Surrogate-model predictions

When the -2 state of Ni(Al) diffusing via V(Al) in AlN [P63mc] (wurtzite) is calculated with ML-estimated r2SCAN, the energy barrier for diffusion (excluding formation) is 2.58 eV. When I hopping via vacancies in ZrSiO4 [I41/amd] (zircon-type, on O's site, paired with a vacancy of O, charge -1) is calculated with ML-r2SCAN, the migration barrier is 4.33 eV. We ran surrogate r2SCAN on the +3 state of F on the O site paired with a O vacancy in rutile TiO2 and found that its rate-limiting migration barrier is 0.96 eV. When diffusing Ti interstitials carrying total charge +1 in In0.5Ga0.5As, with In and Ga in alternate (001) planes (the real alloy is mostly random) is calculated with ML-r2SCAN, the migration barrier is 0.96 eV. We ran ML-estimated r2SCAN on the +2 state of S(i) in GaP (zinc-blende) and found that its kinetic barrier to long-range diffusion is 1.43 eV. When La migration by the vacancy mechanism in ZnS [F-43m] (zinc-blende, on Zn's site, paired with a vacancy of Zn, charge -1) is calculated with estimated r2SCAN, the migration barrier is 1.75 eV. When La hopping via vacancies in SiC [P63mc] (4H, on Si's site, paired with a vacancy of Si, charge +3) is calculated with ML-estimated r2SCAN, the migration barrier is 5.19 eV. We ran ML-predicted r2SCAN on Ga_N bound to a nearest-neighbour N vacancy in TiN [Fm-3m] (rock-salt) and found that its diffusion barrier is 3.57 eV. When the 0 state of S_As with a neighbouring V_As in AlAs (zinc-blende) is calculated with ML-r2SCAN, the activation energy for migration is 2.59 eV. We ran surrogate r2SCAN on interstitially diffusing Hf [+3] in zinc-blende CdTe and found that its kinetic barrier to long-range diffusion is 1.31 eV. We ran surrogate HSE06 on Ag(i) with charge 0 in BAs (zinc-blende) and found that its migration barrier is 1.08 eV. We ran ML-predicted r2SCAN on Hf atom at an interstitial site [+1] in InP [F-43m] (zinc-blende) and found that its long-range migration barrier is 1.5 eV. We ran ML-estimated r2SCAN on mobile interstitial Cr, q = 0 in cubic BN and found that its activation energy for migration is 2.2 eV. When Fe migration by the interstitial mechanism in LiTaO3 [R3c] (rhombohedral, charge +3) is calculated with surrogate HSE06, the migration barrier is 1.93 eV. We ran surrogate r2SCAN on Ga migration by the interstitial mechanism in ZnSe [F-43m] (zinc-blende, charge +3) and found that its long-range migration barrier is 1.2 eV. We ran ML-estimated HSE06 on the +2 state of interstitial W in C [Fd-3m] (diamond-cubic) and found that its migration barrier is 3.55 eV. When Re hopping via vacancies in Ge [Fd-3m] (diamond-cubic, on Ge's site, paired with a vacancy of Ge, charge -2) is calculated with estimated r2SCAN, the diffusion barrier is 1.54 eV. We ran ML-estimated r2SCAN on diffusing Nb interstitials in the +3 charge state in InGaZnO4 (ordered crystalline) and found that its hopping barrier for long-range diffusion is 1.16 eV. When Mo migration by the interstitial mechanism in Sc2O3 [Ia-3] (bixbyite, charge +2) is calculated with estimated r2SCAN, the migration barrier is 2.14 eV. When interstitial Sn atoms [+4] in fluorite CaF2 is calculated with estimated r2SCAN, the migration enthalpy is 2.68 eV. We ran ML-r2SCAN on Ta_Ga with a neighbouring V_Ga in the -4 charge state in GaN [P63mc] (wurtzite) and found that its energy barrier for diffusion (excluding formation) is 2.31 eV. We ran estimated HSE06 on the -1 state of the As_O–V_O complex in Ga2O3 (β-phase) and found that its kinetic barrier to long-range diffusion is 3.86 eV. We ran ML-r2SCAN on substitutional P on the Co sublattice diffusing with a Co vacancy in Co [P63/mmc] (hcp) and found that its migration enthalpy is 0.85 eV. When diffusing Bi interstitials in the -1 charge state in LaAlO3 (rhombohedral) is calculated with surrogate HSE06, the hopping barrier for long-range diffusion is 1.12 eV. We ran ML-predicted r2SCAN on substitutional Pt on the Ni sublattice diffusing with a Ni vacancy in Ni (fcc) and found that its migration barrier is 1.44 eV. When the interstitial He atom in TiC (rock-salt) is calculated with ML-r2SCAN, the hopping barrier for long-range diffusion is 0.98 eV. When Sc substituting Si and migrating via a Si vacancy [+1] in Si [Fd-3m] (diamond-cubic) is calculated with ML-estimated r2SCAN, the diffusion barrier is 1.93 eV. We ran surrogate r2SCAN on interstitial Hf atoms with charge +4 in zinc-blende GaSb and found that its migration barrier is 1.66 eV. We ran ML-r2SCAN on the N interstitial in charge state 0 in Cu2O [Pn-3m] (cuprite) and found that its hopping barrier for long-range diffusion is 0.89 eV. We ran ML-estimated HSE06 on Al-site Mn with an adjacent Al vacancy [+1] in θ-Al2O3 and found that its migration barrier is 3.02 eV. We ran ML-predicted r2SCAN on Ta migration by the interstitial mechanism in Si2N2O [Cmc21] (orthorhombic, charge 0) and found that its migration energy is 0.98 eV. When the +3 state of vacancy-mediated N_O (V_O partner) in BeO [P63mc] (wurtzite) is calculated with ML-predicted r2SCAN, the long-range migration barrier is 2.37 eV.